Learned estimates of DFT results for real and hypothetical materials (not calculations):

With ML-r2SCAN+rVV10, we obtain for Ba2Ca2TeSeS2 (space group Pmn21) (300 K) an anharmonic phonon line width in % of frequency (heat-capacity-weighted average) of 1.97. Calculations on Tl3Al5As8 (space group P-4) with ML-r2SCAN meta-GGA yield a lattice contribution to the static dielectric constant of 3.49. Calculations on InP2 (space group P43212) with ML-HSEsol yield a mean atomic volume of 23.4 Å³/atom. With ML-r2SCAN+rVV10, we obtain for BaCaS2 (space group P4/nmm) a F_vib(100 K) of 26.1 meV/atom.